ML estimates for real and hypothetical materials (not calculations):

With ML-DFT-r2SCAN, we obtain for the amorphous SiO<sub>2</sub>/HfO<sub>2</sub> interface modified by an oxide layer of 75 at.% Po and 25 at.% Ta on a cation basis (remark: a learned potential made the glass; this method failed a lab check; the HfO2 is largely crystalline) a ΔV<sub>th</sub> of -0.865 V.

With ML-DFT-HSE06, we obtain for the (10-1) surface of triclinic (C<sub>6</sub>H<sub>6</sub>O<sub>2</sub>)(C<sub>10</sub>H<sub>2</sub>N<sub>4</sub>) (P-1, no. 2) (from the bulk band edges) a VBM depth below vacuum of 6.04 eV.